Estimated by a model fitted to DFT

| crystal | case | method | remark | +4/+2 charge-state transition energy above the VBM [eV] |
|---|---|---|---|---|
| polar orthorhombic HfO2 | single Al atom replacing Hf as a nearest neighbour of P at a site normally held by O | estimated HSE06 | shallow levels aren't counted | 2.42 |